# Predictions of a model fitted to DFT for known or invented materials

ML-r2SCAN+rVV10 run on cubic HfB12(100)/orthorhombic Sr3P4(010) stack (remark: this method failed a lab check) finished: ideal work of separation = 1.50 J/m2
ML-r2SCAN+rVV10 run on orthorhombic Ru5Si3(100)/tetragonal PtS(112) stack (remark: this method failed a lab check) finished: ideal work of separation = 2.87 J/m2
ML-r2SCAN+rVV10 run on Im-3m Li(100) on R-3m GeSb2Te4(0001) (remark: this method failed a lab check) finished: ideal work of separation = 1.23 J/m2
ML-r2SCAN+rVV10 run on I-4 ZnAl2Te4(100) on Fm-3m Rh2P(111) (remark: this method failed a lab check) finished: ideal work of separation = 1.07 J/m2